Formula; Symmetry; Method; n (E ∥ c, λ = 589 nm)
ordered AuI0.75Cl0.25; Cmm2; ML-r²SCAN+rVV10 shifted to the HSE06 gap; 2.59
Fr2MnBr2Cl2; P32; ML-r²SCAN shifted to the HSE06 gap + SOC; 1.75
rubidium platinum iodide Rb2PtI4; P4/mmm; ML-r²SCAN+rVV10 shifted to the HSE06 gap; 1.92
CaB2O4; R3c; ML-r²SCAN shifted to the HSE06 gap; 1.59
Cl18 Cs3 Ga1 In2 K6; Cc; ML-r²SCAN+rVV10 shifted to the HSE06 gap; 1.66
As1 Co2 F8 Li1; Cmmm; ML-r²SCAN+U shifted to the HSE06 gap; 1.60
CsAl4HC13S13; Cc; ML-r²SCAN+rVV10 shifted to the HSE06 gap; 2.11
CsKMgF4; I4mm; ML-r²SCAN shifted to the HSE06 gap; 1.47
In4Ga6Hg5S10; P63; ML-r²SCAN+rVV10 shifted to the HSE06 gap; 3.34
B3 Ba3 F1 O9 Pb2; C222_1; ML-r²SCAN shifted to the HSE06 gap; 1.93
potassium beryllium nitride KBeN; Cmce; ML-r²SCAN shifted to the HSE06 gap; 2.05
ZrH2S; R3m; ML-r²SCAN shifted to the HSE06 gap; 3.05